# ML estimates for materials that may not exist (not calculations)

Task: estimate the ML-DFT-r2SCAN result for a (100) slab of CuSnIrS$_4$ [Imma] (from the bulk band edges).
Answer: ionization energy 5.30 eV

Task: estimate the ML-DFT-r2SCAN result for defect chalcopyrite manganese gallium sulfide (at 300 K).
Answer: isotopically pure lattice thermal conductivity 11.2 W/(m K)

Task: estimate the ML-r2SCAN+rVV10 result for the (100) surface of NbScO4 [I41/amd].
Answer: surface energy 0.90 J/m²

Q: What does ML-r2SCAN+rVV10 give for a (010) slab of RbDyMgSe$_3$ [Cmcm] (remark: 4f levels left out)?
A: The ionization energy is 3.65 eV.

Task: estimate the ML-r2SCAN+rVV10 result for Pu$_4$H$_3$I$_6$Cl$_2$F [P-1].
Answer: electron effective mass 28 electron masses

Q: What does ML-r2SCAN+rVV10 give for amorphous Ti48Ge26Si16Ca10 oxide (remark: a learned potential made the glass)?
A: The Young's modulus is 82 GPa.

Task: estimate the ML-r2SCAN+rVV10 result for melt-quenched amorphous Si$_{0.04}$C$_{0.34}$O$_{0.03}$H$_{0.59}$ (1.908 g/cm3) (remark: a learned potential made the glass).
Answer: formation energy -0.20 eV/atom

Task: estimate the ML-r2SCAN+rVV10 with HSE06 band edges result for 1L ZrS$_2$ supported on Ir (111) (remark: this method failed a lab check).
Answer: electron barrier 0.67 eV